Neural-network predictions for possibly hypothetical materials

monoclinic CaRhO₂ (space group C2/m) by ML-r2SCAN => phonon-limited resistivity at 300 K 29.5 μΩ cm
MgSe₀.₅₆₂₅S₀.₄₃₇₅/InP heterostructure grown on Zn₀.₆₂₅Cd₀.₃₇₅Se(001) by ML-HSE06 + SOC (remark: this method failed a lab check) => hole barrier from the first layer into the second -1.56 eV
tetragonal Zn₂GaVN₄(121) slab (space group I4̄), from the bulk band edges by ML-HSE06 => ionization energy 6.41 eV
Fm3̄m Pt(100)/Pnma NdScO₃(101) interface, lattice match 2 by ML-r²SCAN+rVV10 (remark: this method failed a lab check) => work of separation 1.83 J/m²
Ti2Be3Ge (space group P63/mmc), (0001) surface by ML-r2SCAN => surface energy 2.11 J/m2
trigonal BaMgSnF₆ (space group P312) by ML-HSE06 => electronic permittivity 2.38
hexagonal Rb₂Cu₃Sb₃(202̄3) slab (space group P6₃/mcm) by ML-r²SCAN+rVV10 => surface energy 0.41 J/m2
tetragonal Ba₂PdTiO₅(101) slab (space group P4/mmm) by ML-RPBE => adsorption energy of OH by RPBE 0.20 eV
R-3m KErS2(0001) on P-3m1 La2O3(0001) by ML-r²SCAN+rVV10 with HSE06 band edges (remark: 4f levels left out) => valence offset (film less substrate) 3.50 eV
trigonal La₃Bi₈Cl₃O₁₅ (space group P3₁21) by ML-r2SCAN => static permittivity 35.5
monoclinic Li₃La₄ZnSbO₄Te₃ (space group Cm) by ML-HSE06 => predicted band gap 1.98 eV
monoclinic Sr₂PrSbO₆ (space group P2₁/c) by ML-r2SCAN (remark: without LO-TO splitting) => top optical phonon 711 cm-1
rhombohedral Ba₂TbSbO₆ (space group R3̄), at a temperature of 300 K by ML-r2SCAN => isotopically pure lattice thermal conductivity 1.87 W/(m K)
In₀.₅₆₂₅Al₀.₁₈₇₅Ga₀.₂₅As/MgS₀.₂₅Se₀.₅₆₂₅Te₀.₁₈₇₅ heterostructure grown on InP(001) by ML-HSE06 + SOC (remark: this method failed a lab check) => electron barrier from the first layer into the second 0.87 eV
Rh(001) on Mo2C(110) (ζ-Fe2N structure) by ML-r²SCAN+rVV10 (remark: this method failed a lab check) => work of separation 4.96 J/m²
rhombohedral Fr₃NaTh₃S₈ (space group R3̄m) by ML-r²SCAN+rVV10 => energy of formation -1.99 eV/atom